Compound	Functional	Electron barrier [eV]
Be(0001) on MgO(001) (rock salt structure)	ML-r2SCAN+rVV10 with HSE06 band edges	5.0
Sr-terminated SrSnO3(010) (orthorhombic perovskite structure) covered by CuAu(101)	ML-r2SCAN+rVV10 with HSE06 band edges	1.0
KBr(001) (rock salt structure) covered by Be(0001)	ML-r2SCAN+rVV10 with HSE06 band edges	4.0
NaTaO3(010) (orthorhombic perovskite structure) covered by CuAu(101)	ML-r2SCAN+rVV10 with HSE06 band edges	0.9
KBr(001) (rock salt structure) covered by Sr(001)	ML-r2SCAN+rVV10 with HSE06 band edges	0.6
SrO(110) (rock salt structure) covered by Cd(0001)	ML-r2SCAN+rVV10 with HSE06 band edges	1.5
CaTiO3(001) (orthorhombic perovskite structure) covered by In(101)	ML-r2SCAN+rVV10 with HSE06 band edges	0.1
Pd(001) on Hf-ended SrHfO3(010) (orthorhombic perovskite structure)	ML-r2SCAN+rVV10 with HSE06 band edges	3.2
CaF2(111) (fluorite structure) covered by Sn(100)	ML-r2SCAN+rVV10 with HSE06 band edges	3.9
ZrO2(001) (baddeleyite structure) covered by Al(001)	ML-r2SCAN+rVV10 with HSE06 band edges	0.9
Cu(111) on CeO2(110) (fluorite structure)	ML-r2SCAN+rVV10 with HSE06 band edges	0.9
Al2SiO5(101) (andalusite structure) covered by CuPd(110)	ML-r2SCAN+rVV10 with HSE06 band edges	3.2
TeO2(100) (paratellurite structure) covered by Rh(111)	ML-r2SCAN+rVV10 with HSE06 band edges	2.1
ZrO2(001) (tetragonal zirconia structure) covered by CuZn(110)	ML-r2SCAN+rVV10 with HSE06 band edges	1.1
Li2O(111) (antifluorite structure) covered by Ru(0001)	ML-r2SCAN+rVV10 with HSE06 band edges	5.2
Li2SiO3(100) (lithium metasilicate structure) covered by V(110)	ML-r2SCAN+rVV10 with HSE06 band edges	2.0